Values estimated by a neural network for possibly hypothetical materials.

[ML-r2SCAN+rVV10] Cs2ZnSiTe4 in No. 70: conduction-band effective mass = 0.75 mₑ
[ML-DFT-r2SCAN] C3H5AgOS2 in No. 14: predicted band gap Eg = 2.41 eV
[ML-DD-RSH-CAM] BaCd4S5 in No. 115, S-site vacancy (V(S)) (remark: further charges may be stable): (0/+) thermodynamic transition level above the valence band edge = 1.95 eV
[ML-r2SCAN+rVV10] MgSF in C2/m: K0 = 72 GPa